Estimates for ideal, clean interfaces

estimated r²SCAN+rVV10 predicts that orthorhombic ZrPtGe(100)/cubic Pb(100) has a separation work of 2.2 J m-2.